Crystal	Symmetry	System	Functional	Remark	Result
Gd2Sn2O7	Fd-3m	-	ML-r2SCAN, with HSE06's ε∞	-	static dielectric constant 18
K4MgAs2	R-3m, #166	-	ML-G0W0 with spin-orbit coupling	-	predicted band gap 1.7 eV
Ca2MnCdPb2Br12	P-4, #81	-	ML-r2SCAN+rVV10	-	predicted band gap 3.2 eV
Sn/ZnSe0.6875Te0.3125 heterojunction on a (110) GaAs substrate	-	-	ML-HSE06+SOC	this method failed a lab check	hole barrier from the first layer into the second 1.2 eV
Ta8CrCN8	P-6m2	-	ML-r2SCAN meta-GGA	-	shear modulus 237 GPa
CuInP2	I-42d, #122	-	ML-HSE06 hybrid DFT	-	predicted band gap 0.0 eV
Y2O3/GaAs heterojunction	-	-	ML-r2SCAN with hybrid band edges, after melting in r2SCAN	this method failed a lab check	electron barrier 1.7 eV
In0.8125Al0.1875As/InAs0.125P0.875 heterojunction on a (110) GaSb substrate	-	-	ML-HSE06+SOC	this method failed a lab check	electron barrier from the first layer into the second 0.1 eV
Ta2O5/Nb2O5-doped TiO2 glass (6.2 mol% Ta2O5 and 6.2 mol% Nb2O5)	-	-	ML-r2SCAN+rVV10	a learned potential made the glass	formation energy -3.2 eV/atom
SiO2-B2O3-SrO-ZrO2 glass (molar ratio 58:18.3:11.8:11.8)	-	-	ML-r2SCAN with HSE06's shift	a learned potential made the glass; this method failed a lab check	predicted Tauc gap 6.1 eV
ordered Mg0.5Zn0.5S	Pna2_1, #33	magnesium vacancy defect, in the growth regime where the defect forms most readily	ML-r2SCAN with HSE06 band edges	further charges may be stable	formation energy with Fermi level in mid gap 1.6 eV
KCu2NbSe4	Ama2, #40	substitutional nitrogen on the selenium site	ML-r2SCAN+rVV10 with HSE06 band edges	further charges may be stable	transition level above valence band (0/-1) 0.7 eV
amorphous Si51La35B14 oxide	-	-	ML-r2SCAN with HSE06's shift	a learned potential made the glass; this method failed a lab check	predicted Tauc gap 6.5 eV
BaNbO3(100) [Pm-3m] contact to InN(11-20) [P6_3mc]	-	-	ML-r2SCAN+rVV10 with HSE06 band edges	this method failed a lab check	electron barrier -0.9 eV
Pmmn TaNi3(001) on Pm-3m BaPtO3(100)	-	-	ML-r2SCAN+rVV10	this method failed a lab check	work of separation 3.9 J/m²
Ba3(BO3)P	P6_3/mmc, #194	substitutional gadolinium on the barium site	ML-HSE06 hybrid DFT	further charges may be stable; 4f levels left out	transition level above valence band (+1/0) 2.2 eV
Ta0.8Hf0.2O2.3/Si heterojunction	-	-	ML-r2SCAN with hybrid band edges	a learned potential made the glass; this method failed a lab check	electron barrier 0.7 eV
MgGaF5	I4/m, #87	-	ML-r2SCAN meta-GGA	-	hole mass 8 m_e
Ti7GeBi3O22	P-1, #2	-	ML-r2SCAN+rVV10	-	predicted band gap 0.1 eV
In0.75Al0.25P/AlAs0.6875P0.3125 heterojunction on a (001) InAs0.5625P0.4375 substrate	-	-	ML-HSE06+SOC	this method failed a lab check	electron barrier from the first layer into the second -0.1 eV
Al5As3SeS2	Pmc2_1, #26	substitutional carbon on the arsenic site	an ML model of the study of a defect (r2SCAN+rVV10, against HSE06's band edges, with one trapped carrier's self-interaction removed)	further charges may be stable	defect's formation energy in mid-gap, under the growth that favours it 1.0 eV
ordered Sr0.5Ca0.5Gd2NiSe5	P2_1, #4	at a temperature of 300 K	ML-r2SCAN+U	-	isotopically pure lattice thermal conductivity 0.8 W/(m K)
Pt3Pb/H-terminated diamond(110)	-	-	ML-r2SCAN meta-GGA	-	interface energy -0.1 J/m²
GdCoB4	Pbam, #55	Gd–Co antisite pair, charge: 0	ML-r2SCAN meta-GGA	-	energy to exchange two nearby atoms 6.0 eV